Machine-learning estimates, not calculations

surrogate r2SCAN+rVV10 gives a Bi₄Se₃ (0001) [R-3m]/Sn (100) [I4₁/amd] junction a work of separation of 0.5 J/m^2.